Calculated results with some random noise added

At the approximate r2SCAN level, Co interstitial in charge state +3 in LiTaO3 (R3c) (rhombohedral) (remark: At the highest saddle the closed shell isn't the lowest electronic state; If the spin changes on the way, to 2 unpaired electrons, the barrier in r2SCAN could be as low as 1.93 eV; If the spin changes on the way, to 2 unpaired electrons, the barrier in HSE06 could be as low as 1.76 eV; If the spin changes on the way, to 4 unpaired electrons, the barrier in r2SCAN in the smaller cell could be as low as 2.35 eV) shows a hopping barrier for long-range diffusion (in all three dimensions) of 2.52 eV.